Machine-learning estimates, not calculations

## LiZn(100)/ThRh3(111) stack
ML-predicted r²SCAN+rVV10 results
work of separation: 2.62 J/m²

## Fd-3m LaMg2(110) on P213 FeSi(110)
ML-predicted r²SCAN+rVV10 results
remark: this method failed a lab check: work of separation
work of separation: 3 J/m²

## Pbcn Rh2S3(001) on R-3m KHoS2(10-14)
ML-predicted r²SCAN+rVV10 results
work of separation: 0.75 J/m²

## CoSn2(110)/NaI(100) stack
ML-predicted r²SCAN+rVV10 results
remark: this method failed a lab check: work of separation
work of separation: 0.31 J/m²

## RuO2(101)/GdSb(100) stack
ML-predicted r²SCAN+rVV10 results
work of separation: 2.48 J/m²

## Pm-3m ThTe(100) on P6/mmm LaZn5(0001)
ML-predicted r²SCAN+rVV10 results
work of separation: 2.85 J/m²

## LaBr3(10-10)/CdTe(111)B stack
ML-predicted r²SCAN+rVV10 results
work of separation: 0.26 J/m²

## TaAs(001)/BaGeO3(001) stack
ML-predicted r²SCAN+rVV10 results
remark: this method failed a lab check: work of separation
work of separation: 1.13 J/m²

## P63/mmc Tc(10-10) on I4/mcm Ta2Ni(110)
ML-predicted r²SCAN+rVV10 results
work of separation: 5.87 J/m²

## Pm-3m ThRh3(110) on Fm-3m Pt(110)
ML-predicted r²SCAN+rVV10 results
work of separation: 5.32 J/m²

## PtGe2(010)/Pt(110) stack
ML-predicted r²SCAN+rVV10 results
work of separation: 3.5 J/m²

## GaAs(110)/CaHBr(001) stack
ML-predicted r²SCAN+rVV10 results
work of separation: 0.22 J/m²